According to ML-HSE, the Vac_Al defect in CsAlSi2As4 (#3) (remark: further charges may be stable) has an E(+1/0) - E_VBM of 0.49 eV. At the ML-r²SCAN with HSE06 band edges level, a vanadium substitutional on Zr in Bi2ZnZrO6 (#146) (remark: further charges may be stable) shows an E(+1/0) - E_VBM of 2.14 eV. According to ML-HSE, V on Cu's site in Cu2MoSe4 (P-42m) (remark: further charges may be stable) has an E(+1/0) - E_VBM of 0.44 eV. At the ML-HSE level, the Li_Ca defect in CaAl4S7 (#31) (remark: further charges may be stable) shows an E(+1/0) - E_VBM of 0.58 eV.